Learned estimates of DFT results for real and hypothetical materials:

Calculations on the junction between InAs and GaP0.125As0.875, (001) orientation, at the in-plane lattice constant of AlP0.6875Sb0.3125 with ML-HSE06 with spin–orbit coupling (remark: this method failed a lab check) yield a conduction band offset (GaAs0.875P0.125 relative to InAs) of 0.6 eV. With ML-HSE06 with spin–orbit coupling, we obtain for the junction between Al0.125Ga0.875As0.5P0.5 and AlSb0.25As0.75, (001) orientation, at the in-plane lattice constant of InSb (remark: this method failed a lab check) a conduction band offset (AlAs0.75Sb0.25 relative to Al0.125Ga0.875As0.5P0.5) of 0.6 eV. Calculations on Cd0.75Mg0.25S/GaAs0.5625Sb0.4375 on InP(001) with ML-HSE06 with spin–orbit coupling (remark: this method failed a lab check) yield a conduction band offset (GaAs0.5625Sb0.4375 relative to Cd0.75Mg0.25S) of 0.2 eV. Calculations on the junction between Ga0.5In0.5As and AlSb0.5625As0.4375, (001) orientation, at the in-plane lattice constant of AlAs0.0625Sb0.9375 with ML-HSE06 with spin–orbit coupling (remark: this method failed a lab check) yield a conduction band offset (AlAs0.4375Sb0.5625 relative to In0.5Ga0.5As) of 1.0 eV. With ML-HSE06 with spin–orbit coupling, we obtain for the junction between Ga0.8125In0.1875Sb and Ga0.1875Al0.8125Sb, (001) orientation, at the in-plane lattice constant of In0.81Al0.19As (remark: this method failed a lab check) a conduction band offset (Al0.8125Ga0.1875Sb relative to In0.1875Ga0.8125Sb) of 0.3 eV. Calculations on the junction between In0.5Al0.125Ga0.375As and InSb0.125As0.875, (001) orientation, at the in-plane lattice constant of InP with ML-HSE06 with spin–orbit coupling (remark: this method failed a lab check) yield a conduction band offset (InAs0.875Sb0.125 relative to In0.5Al0.125Ga0.375As) of -0.3 eV. With ML-HSE06 with spin–orbit coupling, we obtain for In0.625Al0.375As/InAs0.1875P0.8125 on In0.875Al0.125As(001) (remark: this method failed a lab check) a conduction band offset (InAs0.1875P0.8125 relative to In0.625Al0.375As) of -0.1 eV. Calculations on the junction between Zn0.25Mg0.75S0.4375Te0.5625 and Ga0.5Al0.5Sb, (110) orientation, at the in-plane lattice constant of CdSe with ML-HSE06 with spin–orbit coupling (remark: this method failed a lab check) yield a conduction band offset (Al0.5Ga0.5Sb relative to Zn0.25Mg0.75S0.4375Te0.5625) of 0.2 eV. Calculations on the junction between Ga0.625In0.375As and Al0.25In0.75As, (001) orientation, at the in-plane lattice constant of GaAs with ML-HSE06 with spin–orbit coupling (remark: this method failed a lab check) yield a conduction band offset (In0.75Al0.25As relative to In0.375Ga0.625As) of 0.1 eV. Calculations on the junction between Zn0.8125Mg0.1875O and In0.1875Al0.4375Ga0.375N, (0001) orientation, at the in-plane lattice constant of GaN with ML-HSE06 with spin–orbit coupling (remark: this method failed a lab check) yield a conduction band offset (In0.1875Al0.4375Ga0.375N relative to Mg0.1875Zn0.8125O) of 0.1 eV. Calculations on the junction between GaSb and Ga0.875In0.125Sb, (001) orientation, at the in-plane lattice constant of InAs with ML-HSE06 with spin–orbit coupling (remark: this method failed a lab check) yield a conduction band offset (In0.125Ga0.875Sb relative to GaSb) of -0.1 eV. Calculations on the junction between In0.3125Al0.625Ga0.0625As0.0625P0.9375 and Al0.875In0.125P, (001) orientation, at the in-plane lattice constant of GaAs0.75P0.25 with ML-HSE06 with spin–orbit coupling (remark: this method failed a lab check) yield a conduction band offset (In0.125Al0.875P relative to In0.3125Al0.625Ga0.0625As0.0625P0.9375) of -0.2 eV.